Surrogate-model predictions for real and hypothetical materials (not first-principles results).

Calculations on RbAgPb2F6 [Amm2] with ML-r²SCAN shifted to the HSE06 gap+SOC yield an onset of direct absorption at 1 per μm of 4.4 eV.
With ML-r²SCAN shifted to the HSE06 gap, we obtain for cubic Ra2AlTaO6 [Fm-3m, #225] a predicted onset above band gap of 0.15 eV.